# Learned estimates of DFT results for materials that may not exist

| compound | symmetry | theory | result |
|---|---|---|---|
| Ca₁₂Zn₃NiSb₈O₃₆ | P6₃/mmc, hexagonal | ML-r2SCAN | average linear thermal expansion coefficient at room temperature 9 ppm/°C |
| GdPd₂O₄ | I4₁/a, tetragonal | ML-r2SCAN | average linear thermal expansion coefficient at room temperature 7 ppm/°C |
| Zn₂₂Ag₈Pd₃Rh₉ | P2₁/m, monoclinic | ML-r2SCAN | average linear thermal expansion coefficient at room temperature 15 ppm/°C |
| NbCuCo | P4/nmm, tetragonal | ML-r²SCAN, quasi-harmonic to first order | mean linear thermal expansion coefficient at room temperature from r2SCAN 9 ppm/°C |
| magnesium gallate (MgGa₂O₄) | Pnma, orthorhombic | ML-r²SCAN, quasi-harmonic to first order | mean linear thermal expansion coefficient at room temperature from r2SCAN 11 ppm/°C |
| Zr₅Ge₃ | P6₃/mcm, hexagonal | ML-r2SCAN | average linear thermal expansion coefficient at room temperature 8 ppm/°C |
| Sr₃Hf₂SnO₉ | P4mm, tetragonal | ML-r²SCAN, quasi-harmonic to first order | mean linear thermal expansion coefficient at room temperature from r2SCAN 6 ppm/°C |
| Ba2SiO4 | Pnma | ML-r²SCAN, quasi-harmonic to first order | mean linear thermal expansion coefficient at room temperature from r2SCAN 15 ppm/°C |